Surrogate-model predictions for real and hypothetical materials (not simulated directly):

| crystal | method | interfacial energy [J/m^2] |
|---|---|---|
| BaGe6 in contact with Ge(111) | ML-DFT (r2SCAN) | 0.1 |
| Mg2Cu in contact with AlGaN2(000-1) | ML-DFT (r2SCAN) | 0.8 |
| Ni5Ga3 in contact with Si(100) | ML-DFT (r2SCAN) | 0.4 |
| MgEr in contact with CdS(0001) | ML-DFT (r2SCAN) | -2.9 |
| VIr3 on In2AsP(001) | ML-DFT (r2SCAN) | 1.0 |
| Sc3In in contact with Si(100), with interfacial B | ML-DFT (r2SCAN) | -0.6 |
| NiB in contact with ZnSe(001) | ML-DFT (r2SCAN) | 1.3 |
| ScCu2Ga in contact with CdZnTe2(110) | ML-DFT (r2SCAN) | 0.0 |
| CaSi in contact with GaAs(110) | ML-DFT (r2SCAN) | -0.6 |
| AuAl2 in contact with 4H-SiC(0001) | ML-DFT (r2SCAN) | 2.0 |
| Zr3In in contact with GaSb(100) | ML-DFT (r2SCAN) | 0.0 |
| RhSi in contact with AlSb(001) | ML-DFT (r2SCAN) | 0.8 |
| LaSn3 in contact with Ga2AsSb(001) | ML-DFT (r2SCAN) | 0.0 |
| ZrPd3 in contact with GaSb(100) | ML-DFT (r2SCAN) | 0.8 |
| Er3Si5 in contact with AlP(001) | ML-DFT (r2SCAN) | 0.2 |
| HfGe on GaN(000-1) | ML-DFT (r2SCAN) | 0.5 |
| Ti2Cu3 in contact with GaN(10-10) | ML-DFT (r2SCAN) | -0.3 |
| Fe3Si in contact with InAlAs2(110) | ML-DFT (r2SCAN) | 2.1 |
| RhTe in contact with GaSb(110) | ML-DFT (r2SCAN) | 0.2 |
| MgAg on F-terminated diamond(110) | ML-DFT (r2SCAN) | -4.4 |
| V3Sn in contact with Si(100), with interfacial P | ML-DFT (r2SCAN) | 0.5 |
| TaCr2 on GaN(10-10) | ML-DFT (r2SCAN) | 1.6 |
| HfSn in contact with AlGaAs2(110) | ML-DFT (r2SCAN) | 0.4 |
| NbIr3 in contact with 6H-SiC(0001) | ML-DFT (r2SCAN) | 1.3 |
| TiZn2 in contact with β-Ga2O3(100) | ML-DFT (r2SCAN) | -1.1 |
| IrSi in contact with InAlP2(001) | ML-DFT (r2SCAN) | 1.3 |
| VB2 in contact with InP(100) | ML-DFT (r2SCAN) | 1.5 |
| PdSn4 on BP(110) | ML-DFT (r2SCAN) | 1.5 |
| Sn in contact with AlP(110) | ML-DFT (r2SCAN) | 0.8 |
| Ti3Ga on Si(111), with segregated B | ML-DFT (r2SCAN) | 0.0 |
| Re2P on ZnO(10-10) | ML-DFT (r2SCAN) | 1.7 |
| LaS in contact with diamond(111) | ML-DFT (r2SCAN) | 3.6 |